Estimated by a model fitted to DFT

| compound | method | remark | work of separation W_sep [J/m²] |
|---|---|---|---|
| Cmcm LaRh(001)/P63mc PbI2(0001) [4H polytype] | ML-estimated r²SCAN+rVV10 | this method failed a lab check: work of separation | 0.9 |